These notes report only estimates from a machine-learned model of what the named methods would give, not calculations or measurements. Some random noise has been added.

Within ML-HSE06, the neutral-pair binding energy (positive when the pair is more stable than its separate neutral parts) for Br substituting for O in the first coordination shell of an empty Si lattice site in SiO2 (P3221) comes to 6.6 eV.
Here the defect-defect binding energy for the Co-on-W substitution adjacent to Mn at an interstitial site in bulk 2H-WS2 (remark: all defects neutral) is given by ML-HSE06 as 1.8 eV.
The ML-HSE06 prediction for the complex binding energy (sum of the two neutral formation energies minus that of the neutral pair) of the defect formed when a vacant Al site captures the Mo interstitial in AlAs is about 3.8 eV.
With ML-HSE06, the binding energy (energy released when two neutral defects form a neutral pair) for the nearest-neighbour pair of the V_O defect and H at a site normally held by O in rutile SnO2 is 0.6 eV.
We consider a single Al atom replacing Cu and the Ti_i defect on neighbouring sites in Cu2O (Pn-3m) (remark: all defects neutral), for which the ML-HSE06 binding energy is about 1.99 eV.
At the ML-HSE06 level, the defect binding energy (pair and separate parts all uncharged, positive means bound) for a complex of substitutional C on the O site and Ge on the Sn sublattice at nearest-neighbour separation in litharge-type SnO is about 0.0 eV.
Estimated association energy (energy released on pairing, with all species neutral) for the first-neighbour pair formed by an adsorbed Li atom and the Mg-on-W substitution in monolayer WS2 (ML-HSE06): 2.6 eV.
Checked the ML-HSE06 pair dissociation energy (energy needed to split the neutral pair into isolated neutral defects) for the nearest-neighbour configuration of an interstitial Cl atom and the Y-on-Zn substitution in ZnTe and got about 3.04 eV.
For Si on the Be sublattice with interstitial Ag as its nearest neighbour in wurtzite BeO, we find the ML-HSE06 neutral-pair binding energy to be 0.4 eV.
For one N atom in place of a host As atom paired with a single Ag interstitial at nearest-neighbour distance in AlAs, ML-HSE06 gives the pair binding strength (energy by which the neutral pair lies below its separate neutral constituents) as 0.14 eV.
The ML-HSE06 functional places the binding energy (drop in energy from two distant neutral defects to one neutral pair) for one Se atom in place of a host As atom and a single O interstitial on neighbouring sites in AlAs (F-43m) at 1.7 eV.
